All values below are estimates from a machine-learned model of what the named method would give, not calculations or measurements. Some random noise has been added.

The value we adopt for the surrogate r2SCAN interfacial work of separation (both surfaces relaxed, impurity retained by the one that binds it more strongly) of Rh (111) deposited over S at 9.7 atoms per nm² on LaScO$_3$ (001) (remark: not checked against measurements) is about 0.1 J m⁻².
When the Ga (010)-on-Y$_2$O$_3$ (110) interface carrying 3.8e14 Mn atoms per square centimetre (remark: this method failed a lab check: a work of adhesion's change between two substrates) is treated with surrogate r²SCAN+rVV10, the work of adhesion (energy per area to part the interface into relaxed surfaces, leaving the impurity where the energy is lower) is 1.54 J m⁻².
Applied to C-ended W$_2$C (110) coated with Sb (0001), with 3.3 atoms/nm² of H at the boundary (remark: this method has passed no lab check, and failed one on pairs that react), surrogate r²SCAN+rVV10 gives the relaxed work of separation as 1.3 J m⁻².
Our surrogate r2SCAN estimate of the relaxed adhesion energy (work per area to split the interface, minimized over which surface keeps the impurity) for the Cr (110)/YOF (0001) junction incorporating S impurities at 6.0e14 cm⁻² (remark: not checked against measurements) is about 0.0 J m⁻².
Property: pairing energy (> 0 is attractive) for neutral pair from neutral constituents; system: zirconium incorporated on the germanium sublattice complexed with the zirconium interstitial in zinc-blende Si0.5Ge0.5 (ordered alloy structure); surrogate HSE06 value: 1.6 eV.
[surrogate HSE06] The interstitial trapping energy for an interstitial Ti atom trapped by a monovacancy with four Zn substituted in its first shell in Si-I (remark: all defects neutral) is about 1.8 eV.
Surrogate HSE06 binding energy (positive if they attract) (between neutral defects) for the (Ni_Ge–Hf_i) defect complex in Ge: 2.2 eV.
Evaluating the solute segregation energy (energy with the dopant at its preferred interface site less that with it in the semiconductor) for the a-Ti$_{0.8}$B$_{0.2}$O$_{1.63}$N$_{0.18}$/SiGe (100) heterointerface hosting substitutional Zn on the Si site (remark: an idealized interface; a learned potential made the glass) with surrogate r2SCAN gives about 0.0 eV.
For N at the Si position paired with Al at the Si position (N_Si–Al_Si) in zinc-blende Si0.5Ge0.5 (an ordered alloy), we find the surrogate HSE06 binding energy of the complex (neutral defects, isolated defects minus complex) to be 1.3 eV.
Here the relaxed work of separation (cost per unit area of detaching the film, with the impurity on the more favourable face) for HfC (001) coated with La (111), with H at 9.3 atoms per nm² at the boundary (remark: this method has passed no lab check, and failed one on pairs that react) is given by surrogate r²SCAN+rVV10 as 2.0 J m⁻².
Turning to tetragonal zirconia-structured ZrO$_2$ (101) coated with Ir (111), with 6.6 S atoms per square nanometre at the boundary (remark: this method failed a lab check: a work of adhesion's change between two substrates), the surrogate r²SCAN+rVV10 relaxed work of adhesion amounts to 0.5 J m⁻².
Surrogate r2SCAN film-substrate work of separation (including relaxation, with the impurity remaining on the surface where it is more stable) for the NiAl (110)-on-TiO2-ended SrTiO$_3$ (001) interface carrying Ti at an areal density of 5.5 nm^-2 (remark: not checked against measurements): 1.9 J m⁻².
Surrogate HSE06 predicts the binding energy E_b (neutral defects, > 0 is attractive) for the (S_i + S_O) complex in alpha-Al2O3 to be -0.1 eV.
In the surrogate r2SCAN description of an interstitial Mn atom sitting between the Y$_5$Ge$_3$ film and the Si (100) surface (remark: an idealized interface), the interface segregation energy (referenced to the dopant inside the semiconductor, negative if the best interface site attracts it) is -2.11 eV.
According to surrogate HSE06, the complex binding energy for neutral defects (energy cost of separating the pair) for a Zr–C defect pair (Zr_i–C_O) in tetragonal germanium dioxide equals about 3.77 eV.
If surrogate HSE06 is used for the Al2V cluster in diamond-cubic Ge (Fd-3m) after capturing O at an interstitial site, the resulting trap binding energy (last interstitial only, all species neutral, positive if trapped) is 3.2 eV.
Next is the H interstitial in the interfacial region of IrSi/Si (110) (remark: an idealized interface), where surrogate r2SCAN puts the best-site segregation energy (interface minus semiconductor interior) at -1.25 eV.
